Source of all values: a machine-learned model estimating the named method's output, not calculations or measurements. Some random noise has been added.

Based on surrogate HSE06, the binding energy for neutral defects (positive = bound) for the Mn_i–Ca_Si center in Si is estimated at 2.48 eV.
The surrogate HSE06 result for the E_b for neutral defects (energy released on pairing) of a vacancy of Ge next to interstitial S in diamond-cubic Ge (Fd-3m) is 2.4 eV.
The entry for a vacancy whose nearest neighbours include two P in diamond-cubic Ge with an extra carbon atom between lattice sites attached records the surrogate HSE06 interstitial detachment energy (cost of moving the added interstitial far from the cluster, all species neutral) as about 3.1 eV.
As for an interstitial Cu atom next to a substitutional Ru impurity at the Ge site (Cu$_\text{i}$–Ru$_\text{Ge}$) in zinc-blende SiGe (ordered arrangement of the alloy atoms), the complex binding energy (> 0 is attractive) for neutral pair from neutral constituents with surrogate HSE06 comes out at about 1.32 eV.
The entry for a vacancy whose nearest neighbours include four As in diamond cubic silicon (Fd$\bar{3}$m) after capturing an extra silver atom between lattice sites records the surrogate HSE06 interstitial trapping energy (energy before capture minus energy after, neutral charge states throughout) as 3.2 eV.
This section concerns the vacancy-dopant cluster N2V in diamond cubic Si (Fd-3m) with the Ru_i defect attached, whose incremental binding energy (separate cluster and interstitial minus the combined complex, all neutral) in surrogate HSE06 is 2.5 eV.
The surrogate HSE06 data give the binding energy (positive if they attract) (between neutral defects) for the F_i–F_i complex in zincblende Si0.5Ge0.5 (F-43m, ordered alloy structure) as about 1.5 eV.
Surrogate HSE06 predicts the trap binding energy (last interstitial only, all species neutral, positive if trapped) for interstitial carbon added to the vacancy-dopant cluster C3V in Ge to be about 4.7 eV.
The complex binding energy (neutral pair from neutral constituents, energy released on pairing) for a pair made of lithium at an interstitial site and oxygen at an interstitial site (Liᵢ–Oᵢ) in zinc-blende Si₀.₅Ge₀.₅ (F4̄3m, an ordered alloy), according to surrogate HSE06, is 0.7 eV.
In the surrogate HSE06 description of Co on Si's site next to Cu on Si's site in diamond cubic Si (Fd-3m), the pairing energy (positive means attraction) for neutral defects is 1.0 eV.
Next is a tungsten–palladium defect pair (W_{Si}–Pd_{Ge}) in zinc-blende SiGe (F-43m, modeled as an ordered alloy), where surrogate HSE06 puts the complex binding energy (isolated defects minus complex) for neutral pair from neutral constituents at 0.8 eV.
